{"formula": "a-Zr-Te-As-Sn (30 at.% Te, 14 at.% As and 12 at.% Sn, balance Zr)", "xc": "ML-r2SCAN+rVV10", "remark": "a learned potential made the glass", "elastic modulus (E) [GPa]": 59}